Estimates, from a fitted model

Columns: ML-estimated band gap energy [eV]; ML-estimated Debye temperature [K]
europium nickel oxide (Eu$_{0.95}$Ni$_{0.05}$O): 1.1, 341
bismuth aluminum oxide (Bi$_{1.2}$Al$_{0.8}$O$_{3}$): 3.3, 336
Na-K-Bi compound Na$_{0.2}$K$_{1.8}$Bi: 0.20, 139
Sr$_{0.99}$Ca$_{0.01}$La$_{2}$Ti$_{3}$O$_{10}$: 3.4, 495
lithium titanium tungsten oxide (Li$_{2}$TiWO$_{6}$): 3.5, 510
manganese vanadium chromium oxide (Mn$_{0.02}$V$_{3.98}$Cr$_{2}$O$_{13}$): 2.4, 438
lanthanum bismuth sulfide (La$_{1.1}$Bi$_{0.9}$S$_{3}$): 1.0, 246
Ag2Si0.25Ge0.75S3: 2.2, 218
Sn3As4: 0.58, 237
vanadium tungsten sulfide (V$_{2}$W$_{2}$S$_{9}$) (Fdd2, no. 43): 0.9, 263
Ge$_{4}$P$_{6}$PbW$_{3}$O$_{27}$: 3.2, 333
sodium potassium arsenide (Na$_{2.7}$K$_{0.3}$As): 1.0, 290
EuZrSi$_{2}$Se$_{7}$: 1.7, 205
Ho$_{2}$CoGe$_{4}$O$_{12}$: 3.5, 419
Li$_{0.3}$Zn$_{0.7}$Ge$_{1.2}$Ga$_{0.8}$N$_{3}$: 3.2, 588
ordered Zn$_{0.5}$Cd$_{1.5}$OCl$_{2}$: 3.6, 205
As$_{2}$Se$_{2.96}$S$_{0.04}$ (C2/m, no. 12): 1.5, 199
PdSeO: 1.1, 232
BaBiSe$_{2}$F: 0.9, 182
europium lanthanum silver selenide (EuLaAgSe$_{3}$): 1.9, 207
Ga$_{0.0195}$Fe$_{0.0065}$Ge$_{0.969}$Mo$_{0.005}$O$_{2}$: 4.5, 473
Rb2PdBr4: 1.8, 131
Sr$_{3}$Li$_{3}$FeP$_{3}$Se$_{13}$: 1.8, 208
Cu3AgTi2N6: 1.2, 405
MnTe2S6: 1.7, 198
lutetium erbium vanadium oxide (Lu$_{0.09}$Er$_{0.91}$VO$_{4}$): 3.7, 420
neodymium calcium platinum oxide (Nd$_{2}$CaPtO$_{6}$): 2.3, 382
In2Se6SiTl2: 2.0, 152
Sr$_{2}$Pt$_{3}$Se$_{5}$O$_{18}$: 2.4, 268
lanthanum manganese vanadium oxide (LaMnVO$_{5}$): 2.0, 405
K1.5Ag0.5ZnGe3Se8: 2.2, 184
beryllium zinc oxide (Be$_{0.5}$Zn$_{0.5}$O): 5.2, 647